Machine-learning estimates, not calculations

I4/mmm VNi3(001)/P2/c ScNbO4(11-1) junction by ML-predicted r2SCAN+rVV10 (remark: this method failed a lab check: work of separation) => work of separation W_sep 2.26 J m-2
film of Cu3Au(111) on CoSi(001) (FeSi type) by ML-predicted r2SCAN+rVV10 (remark: this method has passed no lab check, and failed one on pairs that react) => work of separation W_sep 2.9 J m-2